In₀.₃₁₂₅Ga₀.₆₈₇₅As/Hg₀.₃₁₂₅Zn₀.₆₈₇₅S₀.₃₇₅Se₀.₆₂₅ interface, coherently strained to (110)-oriented GaAs by ML-HSE06 + spin-orbit coupling (remark: this method failed a lab check) => electron barrier from the first layer into the second -0.2 eV